Learned estimates of DFT results for materials that may not exist (not calculations).

rhombohedral Rb2TaNbO6 (R3), interstitial Rb diffusion, ion charge: 1, path: the easiest by ML-HSE06 on a learned potential's paths => migration barrier 0.31 eV
tetragonal Nb3In2Pt12Rh6W (I4mm) by ML-r2SCAN meta-GGA => bulk modulus 255 GPa